Q: What does ML-r2SCAN give for VRh on top of GaP(001)?
A: The interface energy per unit area is 0.19 J/m^2.